A fitted model's guesses for known or invented materials (not simulated directly).

When CeMoO₄Br [Pc] is calculated with ML-PBEsol+U, on the structure from r2SCAN+U, the high-frequency dielectric constant ε∞ is 4.91.
We ran ML-DFT (r2SCAN) on Ra₂PbTiO₆ [Amm2] and found that its high-frequency dielectric constant ε∞ is 5.49.
We ran ML-DFT (r2SCAN) on RaLa4Ti4O15 [P-3c1] and found that its high-frequency dielectric constant ε∞ is 5.45.
We ran ML-r2SCAN+U and HSE06 on Sr₃Cr(BO₃)₃ [R3̄] and found that its high-frequency dielectric constant ε∞ is 3.16.
When strontium hydride [Pnma] is calculated with ML-hybrid DFT (HSE06), the high-frequency dielectric constant ε∞ is 3.73.
When Ag8Hg4TiSi3Te8Se8 [P21/c] is calculated with ML-DFT (r2SCAN), the high-frequency dielectric constant ε∞ (r2SCAN) is 9.9.
We ran ML-hybrid DFT (HSE06) on La₃AuSiS₇ [P6₃] and found that its high-frequency dielectric constant ε∞ is 6.43.
We ran ML-DFT (r2SCAN) on Sc₃Al₃Ni₃Te₄S₈ [P1̄] and found that its high-frequency dielectric constant ε∞ (r2SCAN) is 9.2.
When CaAg₂SnSe₂S₂ [C2] is calculated with ML-DFT (r2SCAN), the high-frequency dielectric constant ε∞ (r2SCAN) is 6.42.
We ran ML-hybrid DFT (HSE06) on BaRhTeO6 [P312] and found that its high-frequency dielectric constant ε∞ is 3.97.
When cobalt orthosilicate [Fd3̄m] is calculated with ML-r2SCAN+U and HSE06, the high-frequency dielectric constant ε∞ is 3.79.
When HfGeSe₃ [P2₁/c] is calculated with ML-HSE06, on the structure from r2SCAN+rVV10, the ion-clamped dielectric constant from the HSE06 hybrid functional is 9.2.